Machine-learning estimates for known or invented materials (not simulated directly)

When amorphous Ti70Hf30 oxide is calculated with ML-r²SCAN+rVV10 (remark: a learned potential made the glass), the formation energy is -3.44 eV/atom. We ran ML-r²SCAN+rVV10 on melt-quenched amorphous La9Te25S66 (remark: a learned potential made the glass) and found that its formation energy is -0.17 eV/atom.